Q: What does ML-r2SCAN with HSE06 band edges give for tungsten diboride on silicon(001) (remark: this method failed a lab check)?
A: The Schottky barrier Φ<sub>n</sub> is 0.5 eV.

Task: estimate the ML-DFT-r2SCAN result for tetragonal KNi<sub>2</sub>Si<sub>2</sub> (I4/mmm, tetragonal).
Answer: plasma energy 4.7 eV

Q: What does ML-DFT-r2SCAN give for the (10-10) surface of Sr3Te6O12N2 (P-3) (from the bulk band edges)?
A: The E<sub>vac</sub> − E<sub>VBM</sub> is 5.8 eV.

Q: What does ML-DFT-r2SCAN give for orthorhombic CaW<sub>2</sub>O<sub>7</sub> (Cmc2<sub>1</sub>, orthorhombic)?
A: The G is 57 GPa.

Q: What does ML-r2SCAN+rVV10 give for hexagonal NaAl<sub>2</sub>GeAs (P6<sub>3</sub>mc, hexagonal) (temperature: 300)?
A: The direction-averaged phonon thermal conductivity of the isotopically pure crystal at 300 K from the Boltzmann transport equation with r2SCAN is 6 W/m·K.

Task: estimate the ML-r2SCAN+rVV10 result for monoclinic MnCr<sub>3</sub>Pd<sub>4</sub>Se<sub>16</sub> (C2/m, monoclinic).
Answer: heat of formation -0.5 eV atom⁻¹

Q: What does ML-DFT-r2SCAN give for crystalline W<sub>3</sub>PdC<sub>4</sub>/amorphous hafnium oxide, with 7 interfacial O atoms per nm² (remark: a learned potential made the glass)?
A: The unrelaxed work of adhesion is 2.5 J/m2.

Q: What does ML-r2SCAN+rVV10 give for a film of CuPd(110) on zircon-structured zirconium silicate (101) (remark: this method failed a lab check)?
A: The interfacial cleavage energy is 1.3 J/m2.